Q: What does ML-r2SCAN give for Si0.67B0.33O0.92N0.61 glass (remark: a learned potential made the glass)?
A: The DC dielectric constant is 5.0.

Q: What does ML-r2SCAN+rVV10 with HSE06 band edges give for Pb(111) on LaScO3(001) (orthorhombic perovskite structure)?
A: The Φ_Bn is 2.5 eV.

Task: estimate the ML-r2SCAN result for tetragonal Al1 Hf3 N1 (space group I-4c2, No. 120).
Answer: bulk modulus 157 GPa

Q: What does ML-r2SCAN+rVV10 give for rhombohedral As2 Be1 Cs2 Rb2 (space group R-3m, No. 166)?
A: The bulk modulus is 14 GPa.

Q: What does ML-r2SCAN give for a neutral Na vacancy in Na2LuWO4(PO4) (space group Ibca) (Na-rich)?
A: The E_form is 5.5 eV.

Q: What does ML-r2SCAN give for the a-HfO2/PtRe interface, with 7 O/nm² at the interface (remark: a learned potential made the glass)?
A: The W_sep (unrelaxed) is 2.4 J m⁻².

Task: estimate the ML-r2SCAN+rVV10 result for the CuPd(110)–TiSi(210) interface (remark: this method failed a lab check).
Answer: work of interfacial separation per unit area 3.6 J m⁻²

Task: estimate the ML-r2SCAN with HSE06 band edges result for the interface between LaRu2 and CdTe(110) (remark: this method failed a lab check).
Answer: Φ_Bn -0.2 eV

Q: What does ML-r2SCAN give for the interface between NiB and BeTe(001)?
A: The energy per unit interface area is 1.2 J m⁻².

Q: What does ML-r2SCAN give for monoclinic Ca10 Co2 Ir15 Ni3 (space group Cm, No. 8)?
A: The modulus of elasticity in shear is 57 GPa.

Q: What does ML-r2SCAN+rVV10 with HSE06 band edges give for yttrium on the scandium site (Y_Sc) in monoclinic In3 Sc2 Se6 Y1 (space group C2/m, No. 12) (defect formation energy minimized over growth conditions) (remark: further charges may be stable)?
A: The E_form (E_F at midgap) is 0.0 eV.

Task: estimate the ML-r2SCAN result for monoclinic Al3 F4 In1 N8 Si4 (space group P21, No. 4).
Answer: static dielectric constant 7